{"compound": "PuMn2InIr2", "space_group": "Pnma", "method": "ML-r2SCAN meta-GGA", "resistivity at 300 K [μΩ cm]": 105}
{"compound": "La₉ZnB₆Rh₂", "space_group": "R3m", "method": "ML-r2SCAN meta-GGA", "resistivity at 300 K [μΩ cm]": 185}